Calculated results with some random noise added

approximate HSE06 run on cubic Y2O3 in Ia-3, nitrogen at an oxygen site beside nitrogen at an oxygen site finished: transition level above valence band (+3/+2) = 1.74 eV
approximate HSE06 run on baddeleyite-type HfO2, Si-on-Hf substitution as a nearest neighbour of Nb substituting for Hf finished: transition level above valence band (-1/-2) = 4.74 eV
approximate HSE06 run on 4H-SiC, Al occupying one Si site as a nearest neighbour of Mg on the Si sublattice finished: transition level above valence band (-1/-2) = 0.83 eV
approximate HSE06 run on α-Al2O3, Hf on Al's site next to interstitial H finished: position of the -1/-2 level above the VBM = 7.97 eV